crystal; method; remark; interface separation energy [J m-2]
F-43m CuBr(110) on I-42d AgBiS2(101); ML-r2SCAN+rVV10; this method failed a lab check; 0.4
cubic HfB12(100) on cubic C(110), fit 2; ML-r2SCAN+rVV10; this method failed a lab check; 4.5
P63/mmc PdTe(10-10) on Fm-3m Pb(100), fit 2; ML-r2SCAN+rVV10; this method failed a lab check; 1.0
hexagonal WS2(0001) on cubic PbS(100); ML-r2SCAN+rVV10; this method failed a lab check; 0.4
orthorhombic SrRuO3(010) on orthorhombic SrCO3(101); ML-r2SCAN+rVV10; this method failed a lab check; 1.3
rhombohedral RbTbS2(0001) on orthorhombic LaGaO3(100); ML-r2SCAN+rVV10; this method failed a lab check; 0.3
cubic LaNi2(111) on rhombohedral In6WO12(0001); ML-r2SCAN+rVV10; this method failed a lab check; 2.5
rhombohedral CdCl2(0001) on cubic LaNi2(110); ML-r2SCAN+rVV10; this method failed a lab check; 1.0
P21/m PbTi3O7(001) on F-43m BP(110), fit 3; ML-r2SCAN+rVV10; this method failed a lab check; 1.2
tetragonal GeO2(101) on orthorhombic CaNb2O4(010); ML-r2SCAN+rVV10; this method failed a lab check; 1.4
cubic LiH(100) on rhombohedral Al2O3(0001); ML-r2SCAN+rVV10; this method failed a lab check; 1.5
cubic PbSe(100) on cubic InSb(110); ML-r2SCAN+rVV10; this method failed a lab check; 0.4